We used a machine-learned model to estimate what the named method would give for every value below; these are not calculations or measurements. Some random noise has been added.

For interstitial Ta at the interface of Si(111) with an overlayer of Pb (fcc) (remark: an idealized interface), the segregation energy (negative when the best interface site is more stable than a site inside the semiconductor) expected from surrogate r2SCAN is about -1.1 eV.
The short answer is that the surrogate r2SCAN segregation energy (energy change on moving the dopant from inside the semiconductor to its most stable interface site) for an extra Zn atom between lattice sites at the Si(001) face beneath a layer of alpha-FeSi2 (remark: an idealized interface) is -1.7 eV.
At the surrogate r2SCAN level, the segregation energy (best interface site versus semiconductor bulk, negative values favour pile-up) for the Mn interstitial at the interface of Pd5In3 on Si(111) (remark: an idealized interface) is -1.9 eV.
Modelling Au2Ga (relaxed from COD 1510410) on Si(110) with a single Ag interstitial at the interface (remark: an idealized interface) with surrogate r2SCAN, one finds that the interfacial segregation energy is -2.17 eV.
Entry for N occupying one Si site at the interface of SiGe3(001) with an overlayer of amorphous Dy0.6Hf0.4O1.7 (remark: an idealized interface; a learned potential made the glass): surrogate r2SCAN dopant segregation energy (best interface site relative to the semiconductor interior, negative if the interface is preferred) = -3.0 eV.
The short answer is that the surrogate r2SCAN solute segregation energy (energy with the dopant at its preferred interface site less that with it in the semiconductor) for the Mn_i defect at the boundary between Si(111) and a film of NbAu2 (remark: an idealized interface) is -1.8 eV.
Checked the surrogate r2SCAN dopant segregation energy (best interface site relative to the semiconductor interior, negative if the interface is preferred) for a single Be atom replacing Si at the junction of NbAu2 (relaxed from COD 1510446) and Si(001) (remark: an idealized interface) and got -1.4 eV.
The segregation energy (dopant energy at the best interface site minus that inside the semiconductor) for an extra Hf atom between lattice sites at the interface that Si(110) forms with NiSi2 (remark: an idealized interface), according to surrogate r2SCAN, is -2.32 eV.
Surrogate r2SCAN segregation energy (energy change on moving the dopant from inside the semiconductor to its most stable interface site) for substitutional S on the Ge site located at the Ge(001)/amorphous Ho0.7Si0.3O1.41N0.16 boundary (remark: an idealized interface; a learned potential made the glass): about -1.73 eV.
With surrogate r2SCAN, the interfacial segregation energy for the Ta_i defect sitting between the MoNi3 film and the Si(110) surface (remark: an idealized interface) is -3.55 eV.
In this work, the bulk-to-interface transfer energy (dopant energy at the best interface site minus that in the semiconductor) for the La3In (relaxed from COD 1538828)/SiGe(110) interface with Al on a host lattice site (remark: an idealized interface) at the surrogate r2SCAN level is -0.7 eV.
The dopant segregation energy (best interface site relative to the semiconductor interior, negative if the interface is preferred) obtained with surrogate r2SCAN for the amorphous TaYO4/Si(001) interface with C on the Si sublattice (remark: an idealized interface; a learned potential made the glass) is -1.0 eV.
We consider a single Mg atom replacing Si at the plane of contact between W (bcc) and Si(111) (remark: an idealized interface), for which the surrogate r2SCAN interface segregation energy (referenced to the dopant inside the semiconductor, negative if the best interface site attracts it) is -2.9 eV.
In surrogate r2SCAN, the dopant segregation energy associated with the Yb/Si(110) interface with the Pt interstitial (remark: an idealized interface) is -3.1 eV.
If surrogate r2SCAN is used for the Na interstitial in the interfacial region of Zn/Si(111) (remark: an idealized interface), the resulting interfacial dopant segregation energy is about -1.45 eV.
Turning to the Sr (fcc)/Si(001) interface with Pd at an interstitial site (remark: an idealized interface), the surrogate r2SCAN best-site segregation energy (interface minus semiconductor interior) amounts to -2.36 eV.
The table lists the surrogate r2SCAN segregation energy per dopant atom for the Sc interstitial at the interface of Si(001) with an overlayer of Cr3Si (remark: an idealized interface) as about -2.0 eV.
The table lists the surrogate r2SCAN interfacial segregation energy (energy at the preferred interface site, taking the semiconductor interior as zero) for a substitutional Te atom where CaGe meets Si(001) (remark: an idealized interface) as -2.6 eV.
